formula  symmetry  method  result
AgCoMo2O8  P-3m1  ML-HSE06 hybrid DFT  estimated direct gap Eg^dir 3.33 eV
Zr3Cu2Cd9  Immm  ML-r2SCAN meta-GGA  Fermi velocity vF (rms) 4.11 ×10⁵ m/s
NdCr2Ge2  I4/mmm  ML-r2SCAN meta-GGA  ε1 at 633 nm 9.5
C14H20N2O10  P-1  ML-r2SCAN+rVV10  estimated dE_g/d ln V 1.30 eV